We used a machine-learned model to estimate what the named method would give for every value below; these are not calculations or measurements. Some random noise has been added.

The value we adopt for the estimated r2SCAN segregation energy per dopant atom of an interface between Zn and Ge(001) containing In on a host lattice site (remark: an idealized interface) is -1.1 eV.
The estimated HSE06 data give the complex binding energy (sum of the two neutral formation energies minus that of the neutral pair) for the H_i defect next to C at a site normally held by Ge in Ge as 1.3 eV.
The estimated r2SCAN+rVV10 relaxed work of separation (cost per unit area of detaching the film, with the impurity on the more favourable face) for Co(0001) on Ta-ended tungsten carbide-type TaN(10-11) with C at 2.5 atoms per nm² between them (remark: this method has passed no lab check, and failed one on pairs that react) is 4.4 J/m2.
The defect-pair binding energy (all species neutral, positive for attraction) for the first-neighbour pair formed by Y on a host lattice site and vanadium on a host lattice site in Ge, according to estimated HSE06, is 2.7 eV.
For reference, the estimated r2SCAN relaxed work of separation (impurity left on the energetically preferred surface) for the Au(111)/Ni2Si(210) (Co2Si structure) junction incorporating H at an areal density of 6.4 nm^-2 (remark: not checked against measurements) is 1.34 J/m².
The short answer is that the estimated r2SCAN segregation energy (minimum dopant energy over interface sites minus its energy within the semiconductor) for the PtGe/Si(001) heterointerface hosting a single Zn atom replacing Si (remark: an idealized interface) is -2.00 eV.
Based on estimated r2SCAN, the relaxed separation work for Pt(111) on PbF2(111) (fluorite structure) with 8.3 Cl atoms per square nanometre between them (remark: not checked against measurements) is estimated at 0.1 J/m2.
The defect-pair binding energy (all species neutral, positive for attraction) for B at a site normally held by Ge and Au on the Ge sublattice on neighbouring sites in germanium, according to estimated HSE06, is about 0.3 eV.
The value we adopt for the estimated HSE06 association energy (energy released on pairing, with all species neutral) of an extra Co atom between lattice sites immediately neighbouring interstitial Na in ZnO is 1.5 eV.
Estimated pair stabilization energy (energy saved by combining two neutral defects into a neutral complex) for fluorite CaF2 containing Bi occupying one F site and Au at a site normally held by Ca as nearest neighbours (estimated HSE06): 5.26 eV.
As for the nearest-neighbour configuration of substitutional Cl on the O site and the B-on-Si substitution in hafnon, HfSiO4, the defect binding energy (pair and separate parts all uncharged, positive means bound) with estimated HSE06 comes out at 7.0 eV.
For reference, the estimated HSE06 neutral complex binding energy for the 1NN complex of one Cu atom in an interstitial position with the Sc interstitial in rutile GeO2 is -0.2 eV.
Estimated r2SCAN predicts the relaxed separation energy per unit area for the Mo(110)/Si-ended CoSi(111) (FeSi structure) interface after the addition of a sheet density of 1.1e15 O atoms per cm² (remark: not checked against measurements) to be 1.3 J/m².
Next is an interface holding N impurities at 3.3e14 cm⁻² between TiN(001) and Mo-ended CuAl2-type Mo2B(001) (remark: not checked against measurements), where estimated r2SCAN puts the work of separation (relaxed, with the impurity staying on whichever surface gives the lower energy) at 1.2 J/m².
The estimated HSE06 number for the stepwise interstitial binding energy of an interstitial O atom added to a complex of one vacancy and three Se on adjoining lattice sites in Ge (Fd-3m) (remark: all defects neutral) is 0.9 eV.
Next is C on a host lattice site where Er5Si3 meets Si(001) (remark: an idealized interface), where estimated r2SCAN puts the bulk-to-interface transfer energy (dopant energy at the best interface site minus that in the semiconductor) at -1.0 eV.
Turning to the nearest-neighbour pair of interstitial Nb and a single Ni interstitial in zinc-blende AlAs, the estimated HSE06 binding energy (energy released when two neutral defects form a neutral pair) amounts to about 0.9 eV.
Turning to one Au atom in an interstitial position immediately neighbouring Fe occupying one Ge site in SiGe, ordered as zinc blende (the real alloy is random), the estimated HSE06 binding energy (energy released when two neutral defects form a neutral pair) amounts to about 1.2 eV.
